# Approximate values from a learned model for known or invented materials

Within ML-r²SCAN+rVV10 with HSE06 band edges, a film of BaMg2Sb2 (0001) on SnSb2Te4 (0001) is found to have a VBO (BaMg2Sb2 − SnSb2Te4) of 0.41 eV.

two-layer WMn2Se4 was studied in ML-r²SCAN+rVV10 (remark: this method failed a lab check), where its separation energy per unit area equals 0.343 J/m².

Within ML-r2SCAN meta-GGA, rhombohedral TiWN2 (10-17) (space group R-3m) is found to have a WF of 3.64 eV.

Within ML-r2SCAN meta-GGA, tetragonal Ba2NiCuC (space group P4/mmm) is found to have a bulk modulus B0 of 53 GPa.

Within ML-DD-RSH-CAM, Te vacancy in CsNaTe (space group P4/nmm) (remark: further charges may be stable) is found to have a (0/+) thermodynamic transition level above the valence band edge of 2.76 eV.

The point defect Cu_Ba in triclinic FrKBaCuSb4 (space group P1) was studied in ML-HSE06 hybrid DFT (remark: further charges may be stable), where its (-/0) thermodynamic transition level above the valence band edge equals 0.22 eV.

Within ML-r²SCAN+rVV10 with HSE06 band edges, monolayer WSe2 on HfTe2 (remark: this method failed a lab check) is found to have an electron injection barrier of 1.35 eV.

Within an ML model of a dielectric-dependent hybrid with spin–orbit coupling, the BaxSr1−xTiO3 (x = 0.5)/Ca0.5Pb0.5Sn0.5Ti0.5O3 interface, strained to K0.5Ag0.5Ta0.5Nb0.5O3 (001) (remark: this method failed a lab check) is found to have a CBO (Ca0.5Pb0.5Sn0.5Ti0.5O3 − Ba0.5Sr0.5TiO3) of 1.00 eV.

Within ML-r²SCAN+U, monoclinic Sc2VO5 (space group C2/c) (temp. 300 K) is found to have a phonon thermal conductivity of the isotopically pure crystal of 5.3 W/m·K.

Al(001) on NaCl(110) (rock salt structure) was studied in ML-r²SCAN+rVV10 with HSE06 band edges, where its electron injection barrier equals 2.66 eV.

Within ML-r2SCAN meta-GGA, tetragonal K2NbO3F (space group I4mm) is found to have a predicted Eg of 2.14 eV.

the AlAs1−xSbx (x = 0.8125)/Al0.4375Ga0.5625As0.0625Sb0.9375 interface, strained to InAs (110) was studied in ML-HSE06 with spin–orbit coupling (remark: this method failed a lab check), where its VBO (AlAs0.1875Sb0.8125 − Al0.4375Ga0.5625As0.0625Sb0.9375) equals -0.34 eV.

Bi3Nb deposited on HfO2 was studied in ML-r2SCAN meta-GGA (remark: a learned potential made the glass), where its unrelaxed W_sep equals 0.24 J/m².

Within ML-r²SCAN on a learned potential's paths, nickel vacancy (V_Ni) diffusion in rhombohedral CoNi3 (space group R-3m) (path: the easiest) is found to have a barrier height for migration of 1.21 eV.

Within ML-HSE06 hybrid DFT, orthorhombic CuScHfS4 (011) (space group Imma) (from the bulk band edges) is found to have a VBM depth below vacuum of 4.86 eV.

monoclinic SrZrSi2O7 (space group P2_1/c) (temp. 300 K) was studied in ML-r2SCAN meta-GGA, where its phonon thermal conductivity of the isotopically pure crystal equals 3.4 W/m·K.

Within ML-r2SCAN meta-GGA, the (210) surface of Cs2SO4 (space group Pnma) is found to have a VBM depth below vacuum of 5.69 eV.

Within ML-r²SCAN+rVV10 with HSE06 band edges, the point defect V_O in rhombohedral Sb2W2O11 (space group R-3m) (growth conditions most conducive to defect formation) (remark: further charges may be stable) is found to have a defect formation energy E^f for a mid-gap Fermi level of 1.29 eV.

Within ML-r2SCAN meta-GGA, the (010) surface of InTi2TeSe2 (space group Imm2) is found to have a WF of 4.06 eV.

largely disordered MoSr deposited on HfSiO4, interfacial oxygen 4.5 nm⁻² was studied in ML-r2SCAN meta-GGA (remark: a learned potential made the glass; this method failed a lab check), where its effective metal work function equals 3.62 eV.

Within ML-r²SCAN with HSE06 band edges, the ScNi2Ga/In2AsP (001) interface (remark: this method failed a lab check) is found to have an electron injection barrier of -0.30 eV.

Within ML-PBE0, triclinic CeBi6O12 (space group P-1) is found to have a formation enthalpy of -1.46 eV atom⁻¹.

Within ML-DD-RSH-CAM, the point defect Ca_Na in monoclinic NaPbB5O9 (space group P2_1/c) (remark: further charges may be stable) is found to have a (0/+) thermodynamic transition level above the valence band edge of 6.15 eV.

non-crystalline Co-P-Ga-B (13 at.% P, 12 at.% Ga and 10 at.% B, balance Co) was studied in ML-r2SCAN meta-GGA (remark: a learned potential made the glass), where its formation energy per atom (E_form) equals -0.09 eV atom⁻¹.

Within ML-r²SCAN+rVV10, amorphous P60Te29Ge11 oxide (remark: a learned potential made the glass) is found to have a formation energy per atom (E_form) of -1.85 eV atom⁻¹.

Within ML-r²SCAN+rVV10, single-layer MoSe2 on a Cu (110) electrode is found to have an unrelaxed work of adhesion of 1.01 J/m².

Within ML-r²SCAN+rVV10 with HSE06 band edges, a film of SrSiO3 (10-1) on BaS (100) is found to have a VBO (SrSiO3 − BaS) of -2.56 eV.

Within ML-r²SCAN with hybrid band edges, Sc0.6Be0.4O0.79N0.34 on top of GaN (remark: a learned potential made the glass; this method failed a lab check) is found to have an electron tunneling barrier of 1.38 eV.

Within ML-r²SCAN, quasi-harmonic to first order, tetragonal Ta10Nb8NiW (space group P-42m) is found to have a r²SCAN orientation-averaged coefficient of linear thermal expansion at room temperature of 6.5 ppm/K.

Tl(0001) on Nb2O5(110) (B-type pentoxide structure) was studied in ML-r²SCAN+rVV10 with HSE06 band edges, where its electron injection barrier equals 0.93 eV.

amorphous Si95Ta5 oxide was studied in ML-r²SCAN with HSE06's shift (remark: a learned potential made the glass; this method failed a lab check), where its predicted optical band gap (Tauc) equals 6.49 eV.

Within ML-HSE06 hybrid DFT, TmAgMo2O8 (space group P2/c) (remark: 4f levels left out) is found to have a predicted Eg of 3.12 eV.